Estimates for ideal, clean interfaces

surrogate r2SCAN+rVV10 run on Al3Sc (111)/FeSi-type CoSi (001) (remark: this method has passed no lab check, and failed one on pairs that react) finished: work of separation = 3.01 J/m²